Estimates for ideal, clean interfaces

Pn-3m Cu2O(111) on P63/mmc MgMoN2(10-10) by estimated r2SCAN+rVV10 => work per unit area to separate the interface into two free surfaces 1.58 J m-2
film of rhombohedral Zr3O (11-23) on hexagonal WSe2 (0001) by estimated r2SCAN+rVV10 (remark: this method failed a lab check: work of separation) => work per unit area to separate the interface into two free surfaces 1.18 J m-2
film of cubic LaTe (100) on hexagonal La (0001) by estimated r2SCAN+rVV10 => work per unit area to separate the interface into two free surfaces 1.22 J m-2
film of orthorhombic Na2PtO2 (011) on orthorhombic BaCO3 (001) by estimated r2SCAN+rVV10 => work per unit area to separate the interface into two free surfaces 1.12 J m-2